{"formula": "AlHfYOx glass (Al:Hf:Y = 74:19:7)", "xc": "ML-r²SCAN+rVV10", "remark": "a learned potential made the glass", "energy of formation ΔEf [eV/atom]": -3.38}
{"formula": "amorphous Sn54Zn23W13In10 oxide", "xc": "ML-r²SCAN+rVV10", "remark": "a learned potential made the glass", "energy of formation ΔEf [eV/atom]": -1.81}
{"formula": "glassy Fe–Al–Nb (53 at.% Fe, 36 at.% Al and 11 at.% Nb)", "xc": "ML-r²SCAN", "remark": "a learned potential made the glass", "energy of formation ΔEf [eV/atom]": -0.04}
{"formula": "Sn–As–S glass (16 at.% Sn, 55 at.% As and 29 at.% S)", "xc": "ML-r²SCAN+rVV10", "remark": "a learned potential made the glass", "energy of formation ΔEf [eV/atom]": -0.05}
{"formula": "amorphous Ga21P65Te14", "xc": "ML-r²SCAN+rVV10", "remark": "a learned potential made the glass", "energy of formation ΔEf [eV/atom]": -0.15}
{"formula": "Zr-Si-O-N glass (cation ratio Zr:Si = 78:22, N/(N+O) = 0.32)", "xc": "ML-r²SCAN+rVV10", "remark": "a learned potential made the glass", "energy of formation ΔEf [eV/atom]": -2.83}
{"formula": "Ge–As–Sb–Te glass (21 at.% Ge, 19 at.% As, 25 at.% Sb and 35 at.% Te)", "xc": "ML-r²SCAN+rVV10", "remark": "a learned potential made the glass", "energy of formation ΔEf [eV/atom]": 0.08}
{"formula": "P-Hf-La-Si-O-N glass (cation ratio P:Hf:La:Si = 62:30:4:4, N/(N+O) = 0.47)", "xc": "ML-r²SCAN+rVV10", "remark": "a learned potential made the glass", "energy of formation ΔEf [eV/atom]": -2.04}
{"formula": "SiTiAlOx glass (Si:Ti:Al = 58:27:15)", "xc": "ML-r²SCAN+rVV10", "remark": "a learned potential made the glass", "energy of formation ΔEf [eV/atom]": -3.06}
{"formula": "Sn–Ge–Te glass (5 at.% Sn, 5 at.% Ge and 90 at.% Te)", "xc": "ML-r²SCAN+rVV10", "remark": "a learned potential made the glass", "energy of formation ΔEf [eV/atom]": 0.09}
{"formula": "Al-Ta-O-N glass (cation ratio Al:Ta = 74:26, N/(N+O) = 0.18)", "xc": "ML-r²SCAN+rVV10", "remark": "a learned potential made the glass", "energy of formation ΔEf [eV/atom]": -2.80}
{"formula": "Fe–Co–B–P glass (52 at.% Fe, 8 at.% Co, 32 at.% B and 8 at.% P)", "xc": "ML-r²SCAN", "remark": "a learned potential made the glass", "energy of formation ΔEf [eV/atom]": -0.06}
{"formula": "glassy Y–Co–Cr–B (45 at.% Y, 20 at.% Co, 11 at.% Cr and 24 at.% B)", "xc": "ML-r²SCAN", "remark": "a learned potential made the glass", "energy of formation ΔEf [eV/atom]": -0.02}
{"formula": "WNbTaAlOx glass (W:Nb:Ta:Al = 28:27:23:22)", "xc": "ML-r²SCAN+rVV10", "remark": "a learned potential made the glass", "energy of formation ΔEf [eV/atom]": -2.71}
{"formula": "indium zinc magnesium germanium oxide glass (Zn/(In+Zn+Mg+Ge) = 0.08, Mg/(In+Zn+Mg+Ge) = 0.07, Ge/(In+Zn+Mg+Ge) = 0.07)", "xc": "ML-r²SCAN+rVV10", "remark": "a learned potential made the glass", "energy of formation ΔEf [eV/atom]": -1.83}
{"formula": "amorphous Ta56Bi38Al6 oxide", "xc": "ML-r²SCAN+rVV10", "remark": "a learned potential made the glass", "energy of formation ΔEf [eV/atom]": -2.53}
{"formula": "amorphous Zr52Si29Y19 oxide", "xc": "ML-r²SCAN+rVV10", "remark": "a learned potential made the glass", "energy of formation ΔEf [eV/atom]": -3.50}
{"formula": "amorphous Sn37Zn28Al19Se16 oxide", "xc": "ML-r²SCAN+rVV10", "remark": "a learned potential made the glass", "energy of formation ΔEf [eV/atom]": -1.94}
{"formula": "Bi–Te–Se glass (10 at.% Bi, 45 at.% Te and 45 at.% Se)", "xc": "ML-r²SCAN+rVV10", "remark": "a learned potential made the glass", "energy of formation ΔEf [eV/atom]": 0.02}
{"formula": "amorphous Y32Se43Te25", "xc": "ML-r²SCAN+rVV10", "remark": "a learned potential made the glass", "energy of formation ΔEf [eV/atom]": -1.26}
{"formula": "Al-Zr-O-N glass (cation ratio Al:Zr = 85:15, N/(N+O) = 0.46)", "xc": "ML-r²SCAN+rVV10", "remark": "a learned potential made the glass", "energy of formation ΔEf [eV/atom]": -2.36}
{"formula": "glassy Co–Ni–Nb–Si (60 at.% Co, 20 at.% Ni, 15 at.% Nb and 5 at.% Si)", "xc": "ML-r²SCAN", "remark": "a learned potential made the glass", "energy of formation ΔEf [eV/atom]": 0.01}
{"formula": "Si–As–Te–Se glass (29 at.% Si, 5 at.% As, 13 at.% Te and 53 at.% Se)", "xc": "ML-r²SCAN+rVV10", "remark": "a learned potential made the glass", "energy of formation ΔEf [eV/atom]": -0.28}
{"formula": "glassy Mo–P (72 at.% Mo and 28 at.% P)", "xc": "ML-r²SCAN", "remark": "a learned potential made the glass", "energy of formation ΔEf [eV/atom]": -0.17}
{"formula": "glassy Ni–Au–P (45 at.% Ni, 36 at.% Au and 19 at.% P)", "xc": "ML-r²SCAN", "remark": "a learned potential made the glass", "energy of formation ΔEf [eV/atom]": -0.15}
{"formula": "GaMgTeOx glass (Ga:Mg:Te = 51:27:22)", "xc": "ML-r²SCAN+rVV10", "remark": "a learned potential made the glass", "energy of formation ΔEf [eV/atom]": -2.05}
{"formula": "amorphous B71Mo16Si13 oxide", "xc": "ML-r²SCAN+rVV10", "remark": "a learned potential made the glass", "energy of formation ΔEf [eV/atom]": -2.54}
{"formula": "HfBaScOx glass (Hf:Ba:Sc = 67:30:3)", "xc": "ML-r²SCAN+rVV10", "remark": "a learned potential made the glass", "energy of formation ΔEf [eV/atom]": -3.63}
{"formula": "ZnSiOx glass (Zn:Si = 53:47)", "xc": "ML-r²SCAN+rVV10", "remark": "a learned potential made the glass", "energy of formation ΔEf [eV/atom]": -2.36}
{"formula": "amorphous W47P42Hf11 oxide", "xc": "ML-r²SCAN+rVV10", "remark": "a learned potential made the glass", "energy of formation ΔEf [eV/atom]": -2.39}
{"formula": "Al–N–H glass (81 at.% Al, 7 at.% N and 12 at.% H, density 2.475 g/cm³)", "xc": "ML-r²SCAN+rVV10", "remark": "a learned potential made the glass", "energy of formation ΔEf [eV/atom]": -0.02}
{"formula": "Si:H glass (51 at.% H, density 1.704 g/cm³)", "xc": "ML-r²SCAN+rVV10", "remark": "a learned potential made the glass", "energy of formation ΔEf [eV/atom]": 0.15}